These calculated values have been blurred a little, so none is exact.

For the Si₀.₇₅Ge₀.₂₅/Si(110) heterojunction with Sb on an interfacial Ge or Si site (1.19×10¹⁴ per cm²) (remark: the alloy is an ordered stand-in), approximate hybrid DFT (HSE06) gives the ΔE vs. main interface site (Ge site, Si₀.₇₅Ge₀.₂₅ atomic layer 1) as about 0.0 eV.
Checked the approximate DFT (r2SCAN) energy at the substitutional site in the second Si atomic layer relative to the main interface site for substitutional Pb on Ge or Si sites at the Si/Si₀.₇₅Ge₀.₂₅(001) heterointerface (1.66×10¹⁴ per cm²) (remark: the alloy is an ordered stand-in) and got 0.0 eV.
The site energy when replacing germanium in the interior of Si₀.₇₅Ge₀.₂₅, with the main interface site taken as zero for N in place of Ge or Si at the interface of Si on Si0.75Ge0.25(001) (1.66×10¹⁴ per cm²) (remark: another sort of site lies lower; the alloy is an ordered stand-in; a nearly equal site gives another shift), according to approximate DFT (r2SCAN), is about -0.02 eV.
Q: What is the approximate DFT (r2SCAN) ΔE (substituting for As in Al₀.₅Ga₀.₅As atomic layer 2, relative to the main interface site) for Te substituting for As at the Al₀.₅Ga₀.₅As/GaAs(001) heterointerface (1.56×10¹⁴ per cm²)? A: 0.02 eV.
For reference, the approximate DFT (r2SCAN) site energy w.r.t. the main interface site (substituting for Ga, 4th In₀.₅Ga₀.₅As atomic layer) for Cd in place of Al, Ga or In at the interface of In0.5Al0.5As on In0.5Ga0.5As(001) (1.44×10¹⁴ per cm²) is about 0.04 eV.
We consider O substituting for As at the In₀.₂₅Ga₀.₇₅As/GaAs(001) heterointerface (1.56×10¹⁴ per cm²), for which the approximate DFT (r2SCAN) site energy w.r.t. the main interface site (substituting for As, 4th GaAs atomic layer) is about 0.3 eV.
Based on approximate hybrid DFT (HSE06), the site energy w.r.t. the main interface site (substitutional, bulk-like Ge) for Sb substituting for Ge or Si at the Ge/Si(111) heterointerface (1.95×10¹⁴ per cm²) is estimated at 0.26 eV.
Checked the approximate DFT (r2SCAN) site energy w.r.t. the main interface site (substituting for Ga, 4th GaSb atomic layer) for Zn substituting for Ga at the InAs/GaSb(001) heterointerface (1.33×10¹⁴ per cm²) and got about 0.05 eV.
Checked the approximate hybrid DFT (HSE06) energy at an interstitial site in the interface with respect to the main interfacial site for H as an interstitial at the interface of GaAs on Ge(001) (1.55×10¹⁴ per cm²) (remark: another sort of site lies lower) and got about 0.0 eV.
The entry for the Si₀.₇₅Ge₀.₂₅/Si(001) heterojunction with Te on an interfacial Ge or Si site (1.69×10¹⁴ per cm²) (remark: the alloy is an ordered stand-in) records the approximate DFT (r2SCAN) site energy when replacing germanium in the interior of Si₀.₇₅Ge₀.₂₅, with the main interface site taken as zero as about 0.25 eV.
As for Al in place of Si at the interface of GaP on Si(001) (1.69×10¹⁴ per cm²), the site energy w.r.t. the main interface site (substitutional, 1st Si atomic layer) with approximate hybrid DFT (HSE06) comes out at about 0.0 eV.
